Na3AgMn2Bi2O [#71], (013)-oriented surface
functional: ML-r2SCAN meta-GGA
E_vac − EF: 3.28 eV